monoclinic Ag4GaO5 (space group No. 11) / ML-r2SCAN+rVV10 / free-carrier plasma frequency: 1.9 eV